Neither calculated nor measured, every value below is a machine-learned model's estimate of what the named method would find. Some random noise has been added.

For the binding energy (positive if they attract) (between neutral defects) of Bi on Ga's site next to Bi on P's site in zinc-blende GaP (F-43m), surrogate HSE yields about 0.6 eV.
Using surrogate HSE, we find that the E_bind (positive means attraction) for neutral pair from neutral constituents for Te on O's site next to interstitial C in α-quartz SiO2 (P3221) is -0.69 eV.
For the 1NN complex of one sodium atom adsorbed on the sheet with the Ti_Mo substitutional defect in molybdenum disulfide monolayer, we find the surrogate HSE pair stabilization energy (energy saved by combining two neutral defects into a neutral complex) to be 2.1 eV.
The value we adopt for the surrogate HSE binding energy (drop in energy from two distant neutral defects to one neutral pair) of an added iron atom on top of the layer immediately neighbouring one zirconium atom in place of a host Te atom in molybdenum ditelluride monolayer is 1.5 eV.
Question: For Pd on W's site next to Te on Se's site in 2H-WSe2 (P63/mmc), what is the binding energy E_b for neutral defects (positive = bound) in surrogate HSE? Answer: about 0.45 eV.
Surrogate HSE pair binding energy for neutral pair from neutral constituents (energy released on pairing) for a Ba–Na defect pair (Ba_Sn–Na_i) in cassiterite (tin dioxide): 3.59 eV.
The table lists the surrogate HSE binding energy E$_{b}$ (neutral pair from neutral constituents, positive if bound) for Ca on La's site next to Si on O's site in rhombohedral LaAlO3 (R-3c) as 1.66 eV.
The surrogate HSE value of the complex binding energy (energy cost of separating the pair) for neutral defects for V_La-Co_La in rhombohedral LAO (R-3c, rhombohedral) is -0.1 eV.
The value we adopt for the surrogate HSE binding energy (energy cost of separating the pair) for neutral defects of the sulfur-fluorine pair (S_{O}–F_{i}) in anatase (TiO2) is 1.0 eV.
Surrogate HSE predicts the pairing energy (neutral pair from neutral constituents, energy released on pairing) for a chlorine-for-oxygen substitution complexed with interstitial zirconium (Cl_O–Zr_i) in A-lanthanum oxide to be 0.0 eV.
The association energy (neutral pair from neutral constituents, > 0 is attractive) for As on O's site next to Ba on Si's site in HfSiO4 (I41/amd), according to surrogate HSE, is 3.70 eV.
